Surrogate-model predictions

monoclinic HfO2 in P21/c, Zr on Hf's site next to interstitial Fe
functional: ML-HSE06 hybrid DFT
binding energy (positive if they attract) (between neutral defects): 0.08 eV

α-GaN, N vacancy defect neighboring a Br-for-N substitution
functional: estimated HSE06 hybrid DFT
binding energy (positive if they attract) (Br_N(+2) + v_N(0) → Br_N–v_N(+2)): 0.71 eV

Ga1 In1 O4 Zn1 in P2/m, Sb-for-Zn substitution neighboring a Be-for-Ga substitution, an ordered alloy
functional: ML-predicted HSE06 hybrid DFT
binding energy (positive if they attract) (Fermi level at mid-gap): 1.28 eV

ordered Hf0.5Zr0.5O2 in Pc, Mn-for-Zr substitution neighboring a Be-for-Zr substitution, an ordered alloy
functional: surrogate HSE06 hybrid DFT
binding energy (positive if they attract) (Be_Zr(-1) + Mn_Zr(0) → Be_Zr–Mn_Zr(-1)): 0.77 eV

zinc-blende Si0.5Ge0.5, Si vacancy defect neighboring a Mg-for-Si substitution, an ordered alloy
functional: estimated HSE06 hybrid DFT
binding energy (positive if they attract) (Mg_Si(0) + v_Si(+1) → Mg_Si–v_Si(+1)): 0.98 eV

monoclinic ZrO2 in P21/c, Ge on Zr's site next to interstitial Cl
functional: ML-HSE06 hybrid DFT
binding energy (positive if they attract) (Ge_Zr(-2) + Cl_i(-1) → Ge_Zr–Cl_i(-3)): 0.18 eV

c-Si, Si self-interstitial neighboring an interstitial Fe atom
functional: surrogate HSE06 hybrid DFT
binding energy (positive if they attract) (Fe_i(0) + Si_i(0) → Fe_i–Si_i(0)): 1.55 eV

wurtzite AlN in P63mc, Ti-for-Al substitution neighboring a Sn-for-Al substitution
functional: surrogate HSE06 hybrid DFT
binding energy (positive if they attract) (Sn_Al(-1) + Ti_Al(-1) → Sn_Al–Ti_Al(-2)): 0.23 eV

zinc-blende GaAs in F-43m, interstitial Li atom neighboring a Zr-for-Ga substitution
functional: ML-estimated HSE06 hybrid DFT
binding energy (positive if they attract) (Fermi level at the valence band's top): -0.26 eV

corundum (Al2O3), Zr-for-Al substitution neighboring a Sn-for-Al substitution
functional: ML-estimated HSE06 hybrid DFT
binding energy (positive if they attract) (between neutral defects): 2.07 eV

rutile GeO2 in P42/mnm, Y-for-Ge substitution neighboring an Ag-for-Ge substitution
functional: ML-estimated HSE06 hybrid DFT
binding energy (positive if they attract) (Fermi level at the valence band's top): 0.67 eV

4H-SiC in P63mc, Be on Si's site next to O on Si's site
functional: ML-HSE06 hybrid DFT
binding energy (positive if they attract) (Be_Si(-2) + O_Si(+1) → Be_Si–O_Si(-1)): 1.53 eV

cubic diamond (C), interstitial Na atom neighboring a substitutional Al impurity
functional: ML-HSE06 hybrid DFT
binding energy (positive if they attract) (Al_C(-1) + Na_i(+1) → Al_C–Na_i(0)): 1.3 eV

rutile SnO2, Sc-for-Sn substitution neighboring a Fe-for-Sn substitution
functional: ML-predicted HSE06 hybrid DFT
binding energy (positive if they attract) (Fe_Sn(+1) + Sc_Sn(0) → Fe_Sn–Sc_Sn(+1)): 0.69 eV

cubic Y2O3, Ti-for-Y substitution neighboring a Be-for-Y substitution
functional: ML-estimated HSE06 hybrid DFT
binding energy (positive if they attract) (Be_Y(-1) + Ti_Y(0) → Be_Y–Ti_Y(-1)): 0.35 eV

h-BN, P-for-N substitution neighboring a B antisite on the N site
functional: ML-predicted HSE06 hybrid DFT
binding energy (positive if they attract) (B_N(-2) + P_N(0) → B_N–P_N(-2)): 0.69 eV